Approximate values from a learned model:

[ML-DFT-r2SCAN] ScTePdRu [Pmmm]: universal elastic anisotropy index = 1.5
[ML-DFT-r2SCAN] hexagonal Ti8Y3Sr3 [P6/mmm, hexagonal]: universal elastic anisotropy index = 0.4
[ML-DFT-r2SCAN] hexagonal IrRhSr4Si2 [P-6m2, hexagonal]: universal elastic anisotropy index = 6
[ML-DFT-r2SCAN] monoclinic YAcOSe2 [C2/m, monoclinic]: universal elastic anisotropy index = 0.7
[ML-DFT-r2SCAN] trigonal Al3Lu2Y3O12 [P31c, trigonal]: universal elastic anisotropy index = 0.05
[ML-DFT-r2SCAN] tetragonal AgRuScY [P4mm, tetragonal]: universal elastic anisotropy index = 0.26
[ML-DFT-r2SCAN] Sc6Mn2NiPt3 [P4/mmm]: universal elastic anisotropy index = 0.24
[ML-DFT-r2SCAN] tetragonal TiHf2ScGe2 [I4mm, tetragonal]: universal elastic anisotropy index = 1.0
[ML-DFT-r2SCAN] monoclinic In5Zn2Mg4 [P2/m, monoclinic]: universal elastic anisotropy index = 0.3
[ML-DFT-r2SCAN] monoclinic PtCa2Fe2ZrSc [Cm, monoclinic]: universal elastic anisotropy index = 0.8
[ML-r2SCAN+rVV10] Sn4Pu2TeS [Fmm2]: universal elastic anisotropy index = 0.6
[ML-r2SCAN+rVV10] CsTa2Cl5 [Pnma]: universal elastic anisotropy index = 1.3
[ML-DFT-r2SCAN] Pu2OS [Cmcm]: universal elastic anisotropy index = 0.5
[ML-DFT-r2SCAN] tetragonal Sn5Co8Mn3Ba [P4/mmm, tetragonal]: universal elastic anisotropy index = 0.9
[ML-DFT-r2SCAN] rhombohedral InCoLa3 [R-3c, rhombohedral]: universal elastic anisotropy index = 0.25
[ML-DFT-r2SCAN] rhombohedral RuO3 [R-3c, rhombohedral]: universal elastic anisotropy index = 1.6
[ML-DFT-r2SCAN] tetragonal FeTbC [P42/mmc, tetragonal]: universal elastic anisotropy index = 1.4
[ML-DFT-r2SCAN] hexagonal Sn3Pt2NiY3 [P-62m, hexagonal]: universal elastic anisotropy index = 0.20
[ML-r2SCAN+U] SnTiF5 [C2/c]: universal elastic anisotropy index = 5
[ML-DFT-r2SCAN] monoclinic Ti3GaTl9O12 [Pm, monoclinic]: universal elastic anisotropy index = 1.1
[ML-DFT-r2SCAN] Hf4Ir3Pd [Pm]: universal elastic anisotropy index = 1.6
[ML-DFT-r2SCAN] monoclinic Ga4Pt3 [C2/m, monoclinic]: universal elastic anisotropy index = 2.3
[ML-r2SCAN+U] rhombohedral AlCeCaGeO6 [R3, rhombohedral]: universal elastic anisotropy index = 0.18
[ML-r2SCAN+rVV10] monoclinic CrNiTe4 [C2/m, monoclinic]: universal elastic anisotropy index = 4